crystal, symmetry, case, functional, result
YRu6Si2, "P4/mmm, tetragonal", -, ML-hybrid DFT (HSE06), predicted VBM–CBM gap 0.00 eV
Be2ZnTe2Se, "Cmc21, orthorhombic", -, ML-DFT (r2SCAN), high-frequency dielectric constant ε_∞ (r2SCAN) 6.72
CaMgGa3, I-4m2, (1110) surface, ML-DFT (r2SCAN), *OH adsorption energy ΔE from r2SCAN -1.63 eV
BaAg2SiSe4, "I-42m, tetragonal", "(102) face, from the bulk band edges", ML-hybrid DFT (HSE06), ionisation energy 4.68 eV